Estimated by a model fitted to DFT

* diamond-cubic Ge, Mg substituting for Ge next to a S_Ge substitution: surrogate HSE06 fixed-charge binding energy for Mg_Ge(-2) + S_Ge(+2) → Mg_Ge–S_Ge(0) 1.97 eV
* 4H-SiC, Bi on C's site next to Ge on Si's site: ML-HSE06 binding energy (positive if they attract) (Fermi level at the valence band's top) -0.06 eV
* rhombohedral perovskite LaAlO3, Zn on La's site next to interstitial Fe: ML-predicted HSE06 binding energy for Zn_La(-1) + Fe_i(+1) → Zn_La–Fe_i(0) 1.11 eV
* zinc-blende BN, C_N-F_i pair: ML-HSE06 binding energy for C_N(0) + F_i(+1) → C_N–F_i(+1) 2.17 eV
* m-HfO2, one K atom in an interstitial position as a nearest neighbour of the Mg-on-Hf substitution: ML-predicted HSE06 fixed-charge binding energy for Mg_Hf(0) + K_i(+1) → Mg_Hf–K_i(+1) 0.74 eV
* wurtzite BeO, C_O-Mo_Be pair: ML-estimated HSE06 binding energy (positive if they attract) (between neutral defects) 6 eV
* zinc-blende CdTe (F-43m), one Ca atom in place of a host Cd atom directly beside the Cd vacancy: ML-estimated HSE06 binding energy with pair and constituents neutral 0.3 eV
* HfZrO4 (Pc), substitutional Ti on the Hf site adjacent to Lu on the Zr sublattice, an ordered alloy: surrogate HSE06 fixed-charge binding energy for Lu_Zr(-1) + Ti_Hf(-2) → Lu_Zr–Ti_Hf(-3) -0.26 eV
* 2H-MoS2 (P63/mmc), Ga_S-C_i complex: estimated HSE06 binding energy of the pair in charge state 0 1.51 eV
* zinc-blende InP (F-43m), single Se atom replacing P directly beside the As-on-In substitution: estimated HSE06 binding energy at E_F = mid-gap 0.35 eV
* rutile GeO2 (P42/mnm), Ga_Ge-Ga_O pair: ML-predicted HSE06 binding energy (positive if they attract) (Fermi level at the conduction band's bottom) -0.52 eV
* α-Al2O3, Mn interstitial directly beside S occupying one O site: surrogate HSE06 binding energy of the 0 complex 0.34 eV